Estimates, from a fitted model

Columns: ML-estimated ΔH_f [eV/atom]; ML-estimated thermal conductivity [W/(m K)]; ML-estimated θ_D [K]
NaLiH₃ClO₂ -1.54 2.0 350
RbGaI4 [P21/c] -1.01 0.48 110
Zn2N6 0.43 2.9 280
Ba₂GeH₂O₅ -2.32 1.9 310
Na3PrBr6 -2.00 0.61 170
NbAl₁.₃₁Cu₀.₆₉ -0.43 25 470
Yb2Pd17 -0.31 37 250
In3Os -0.09 3.4 260